Estimated by a model fitted to DFT

Within surrogate r²SCAN, Sb_i diffusion in β-Si3N4 (q = -1) is found to have a migration barrier of 0.31 eV. Within surrogate HSE, C on O's site next to Fe on Hf's site in monoclinic HfO2 (space group P21/c) is found to have an Eb (EF = Ev + Eg/2, isolated defects minus complex) of 2.84 eV. Within ML-estimated HSE, interstitial Fe next to interstitial Li in bixbyite In2O3 (space group Ia-3) is found to have an Eb (neutral pair from neutral constituents, isolated defects minus complex) of 0.15 eV. Nb on B's site next to Si on B's site in BN (space group F-43m) was studied in ML-HSE, where its Eb (neutral pair from neutral constituents, isolated defects minus complex) equals 1.65 eV. A H–C defect pair (H_i–C_Ga) in zinc-blende GaAs (space group F-43m, no. 216) was studied in ML-HSE (remark: shallow levels aren't counted), where its transition level (2+/0) above Ev equals 0.25 eV. A Mn–O defect pair (Mn_i–O_Ge) in diamond-cubic Ge was studied in ML-estimated HSE, where its Eb (n-type limit, EF = Ec, isolated defects minus complex) equals 2.01 eV. Te migration by the vacancy mechanism in GaN (space group P63mc) (wurtzite, on N's site, paired with a vacancy of N, charge +2) was studied in surrogate r²SCAN, where its migration barrier equals 4.25 eV. Within ML-HSE, a Sn–Na defect pair (SnW–NaW) in 2H-WS2 (space group P63/mmc, no. 194) is found to have an Eb ((Na_W-Sn_W)[0] from Na_W[1-] + Sn_W[0] + h⁺, isolated defects minus complex) of 0.89 eV. Within surrogate HSE, Sr on Si's site next to Zr on Si's site in α-quartz SiO2 (space group P3221) is found to have an Eb ((Sr_Si-Zr_Si)[0] from Sr_Si[0] + Zr_Si[0], isolated defects minus complex) of 1.13 eV. Within surrogate r²SCAN, Ta migration by the interstitial mechanism in ZnS (space group F-43m) (zinc-blende, charge +4) is found to have a migration barrier of 1.51 eV. A Mn–Mg defect pair (Mn_i–Mg_Si) in 3C-SiC was studied in ML-estimated HSE, where its Eb (neutral pair from neutral constituents, isolated defects minus complex) equals 4.04 eV. A Ni–Sn defect pair (Ni_i–Sn_La) in rhombohedral LaAlO3 (space group R-3c, no. 167) was studied in ML-estimated HSE, where its Eb ((Sn_La-Ni_i)[1-] from Sn_La[1-] + Ni_i[0], isolated defects minus complex) equals 0.99 eV. Within ML-predicted HSE, a vacancy–Fe defect pair (VO–FeZr) in HfZrO4 (space group Pc, no. 7) (atomically ordered alloy) (remark: shallow levels aren't counted) is found to have a double donor level (2+/1+) above Ev of 0.94 eV. Within ML-predicted r²SCAN, Fe_i diffusion in orthorhombic Si2N2O (q = +1) is found to have a migration barrier of 0.42 eV. Br migration by the interstitial mechanism in WSe2 (space group P63/mmc) (bulk 2H, charge -1) was studied in surrogate r²SCAN, where its migration barrier equals 1.23 eV. A Co–Pt defect pair (Co_i–Pt_Si) in zinc-blende SiGe (atomically ordered alloy) was studied in ML-HSE (remark: shallow levels aren't counted), where its donor level (1+/0) below Ec equals 0.82 eV. Within estimated HSE, an In–C defect pair (InAl–CAl) in alpha-Al2O3 (space group R-3c, no. 167) is found to have an Eb (neutral pair from neutral constituents, isolated defects minus complex) of 0.45 eV. Within surrogate HSE, a Cl–Ag defect pair (Cl_i–Ag_C) in diamond (C) (remark: shallow levels aren't counted) is found to have a donor level (1+/0) above Ev of 0.98 eV. Within ML-HSE, As on N's site next to interstitial Cl in wurtzite AlN (space group P63mc) is found to have an Eb ((As_N-Cl_i)[2+] from As_N[1+] + Cl_i[1+], isolated defects minus complex) of 0.22 eV. Within ML-estimated HSE, a N–Li defect pair (NO–LiMg) in rock-salt MgO is found to have an Eb ((Li_Mg-N_O)[1-] from Li_Mg[1-] + N_O[0], isolated defects minus complex) of 0.19 eV. Within surrogate HSE, a vacancy–Lu defect pair (VGa–LuGa) in beta-Ga2O3 (space group C2/m, no. 12) is found to have an Eb ((Lu_Ga-V_Ga)[1-] from Lu_Ga[0] + V_Ga[1-], isolated defects minus complex) of 0.38 eV. A Ni–C defect pair (Ni_i–C_i) in HfSiO4 (space group I41/amd, no. 141) was studied in ML-predicted HSE (remark: shallow levels aren't counted), where its triple acceptor level (2-/3-) above Ev equals 6.84 eV. Sn migration by the interstitial mechanism in CaF2 (space group Fm-3m) (fluorite-type, charge +4) was studied in ML-estimated HSE, where its migration barrier equals 2.64 eV. A Zr–Mo defect pair (ZrY–MoY) in cubic Y2O3 (space group Ia-3, no. 206) was studied in ML-predicted HSE (remark: shallow levels aren't counted), where its double donor level (2+/1+) above Ev equals 3.73 eV. As on P's site next to Mg on Ga's site in zinc-blende GaP (space group F-43m) was studied in ML-estimated HSE, where its Eb (neutral pair from neutral constituents, isolated defects minus complex) equals 0.14 eV. Within ML-predicted HSE, diffusion of O-site C via O vacancies in wurtzite BeO (q = 0) is found to have a migration barrier of 4.3 eV. A H–Ge defect pair (H_i–Ge_Zn) in wurtzite ZnO was studied in ML-predicted HSE, where its Eb (neutral pair from neutral constituents, isolated defects minus complex) equals 0.57 eV. N migration by the interstitial mechanism in YF3 (space group Pnma) (orthorhombic, charge -1) was studied in ML-r²SCAN, where its migration barrier equals 0.89 eV. Within surrogate r²SCAN, La migration by the interstitial mechanism in Si (space group Fd-3m) (diamond-cubic, charge +1) is found to have a migration barrier of 1.51 eV. Within ML-predicted HSE, a P–Al defect pair (PZr–AlZr) in monoclinic ZrO2 (space group P21/c, no. 14) (remark: shallow levels aren't counted) is found to have a donor level (1+/0) above Ev of 0.86 eV. Ta_i diffusion in ordered crystalline InGaZnO4 (q = +4) was studied in ML-HSE, where its migration barrier equals 1.46 eV.